Ba2CdN2 (space group C2/m, No. 12) / ML-r²SCAN / Poisson's ratio: 0.311
Rh2Au (space group C2/m) / ML-r²SCAN / Pugh's ratio B/G: 2.83
C10H12MnBr7O3 (space group P-1, No. 2) / ML-r2SCAN+SOC / VB spin splitting: 0.00 meV
Mn2FeRh4Sb (space group I4/mmm, No. 139) / ML-r²SCAN / ρ_calc: 10.0 g/cm^3